Note: every value here is a machine-learned estimate of the named method's result; none was calculated or measured. Some random noise has been added.

The short answer is that the surrogate HSE06 pair binding strength (energy by which the neutral pair lies below its separate neutral constituents) for one Zn atom in an interstitial position with substitutional Bi on the O site as its nearest neighbour in Y2O3 (Ia-3) is 3.6 eV.
Method: surrogate HSE06; property: total binding energy; structure: the BSi2V complex in germanium (remark: all defects neutral); value: 0.0 eV.
Result for substitutional Fe adjacent to a substitutional Se atom in Si (Fd-3m) (remark: all defects neutral), surrogate HSE06 level, defect-pair binding energy: 2.1 eV.
Checked the surrogate HSE06 neutral-pair binding energy (positive when the pair is more stable than its separate neutral parts) for the Hf_Si substitutional defect and a single Cr atom replacing Si on neighbouring sites in Si (Fd-3m) and got about 1.9 eV.
The table lists the surrogate HSE06 neutral binding energy (referenced to the two isolated neutral defects, positive if pairing is favoured) for Ge (Fd-3m) containing a single Mg atom replacing Ge and Mg at a site normally held by Ge as nearest neighbours as about 1.5 eV.
Here the relaxed work of separation for an interface holding 6.0e14 F atoms per square centimetre between Au(001) and Hf-ended SrHfO3(101) (orthorhombic perovskite structure) (remark: this method failed a lab check: a work of adhesion's change between two substrates) is given by surrogate r2SCAN+rVV10 as about 1.8 J/m².
The value we adopt for the surrogate r2SCAN interfacial work of separation of Si3N4(10-10) (β-silicon nitride structure) coated with Ru(0001), with 1.2e15 N atoms per square centimetre at the boundary (remark: not checked against measurements) is 1.65 J/m2.
If you need the relaxed work of adhesion for an overlayer of In(101) on Al-ended LiAlO2(101) (γ-LiAlO2 structure) with Cl at 7.2 atoms per nm² at the buried interface (remark: not checked against measurements), surrogate r2SCAN gives about 1.17 J/m2.
The value we adopt for the surrogate r2SCAN interfacial dopant segregation energy of a substitutional Se atom where Tl meets Si(001) (remark: an idealized interface) is about -2.5 eV.
The entry for the Mg-on-Si substitution at the Si(110) face beneath a layer of Ti3Rh5 (remark: an idealized interface) records the surrogate r2SCAN interfacial segregation energy (energy at the preferred interface site, taking the semiconductor interior as zero) as about -2.6 eV.
Turning to the Zn (hcp)/Ge(001) heterointerface hosting substitutional Bi on the Ge site (remark: an idealized interface), the surrogate r2SCAN energy of segregation (dopant at the optimal interface site minus dopant in the semiconductor) amounts to -1.50 eV.
According to surrogate HSE06, the pair binding energy (neutral charge states, negative if unbound) for anatase TiO2 with Ti at an interstitial site sitting right next to a single Au interstitial equals about 1.1 eV.
If surrogate HSE06 is used for the defect in Ge (Fd-3m) made by adding the Fe interstitial to a single Sb3V defect, the resulting interstitial detachment energy (cost of moving the added interstitial far from the cluster, all species neutral) is about 2.2 eV.
Evaluating the interfacial work of separation for Ti-ended aluminium diboride-type TiB2(0001) covered first with F at 0.67 monolayer coverage and then with Mo(110) (remark: not checked against measurements) with surrogate r2SCAN gives about 0.78 J/m2.
The short answer is that the surrogate r2SCAN+rVV10 separation energy per unit area (after relaxation, impurity kept on the side that minimizes the energy) for the W(110)/C-ended W2C(110) (ζ-Fe2N structure) interface with H at 3.1 atoms per nm² (remark: this method has passed no lab check, and failed one on pairs that react) is 3.8 J/m2.
Method: surrogate r2SCAN; property: segregation energy per atom (most stable interface position minus a position inside the semiconductor); structure: the Se_Ge substitutional defect where CaGe (CrB type) meets Ge(110) (remark: an idealized interface); value: -2.1 eV.
For Ge at a site normally held by Si in the interfacial region of amorphous Hf2La2O7/Si(001) (remark: an idealized interface; a learned potential made the glass), we find the surrogate r2SCAN interface segregation energy to be 0.1 eV.
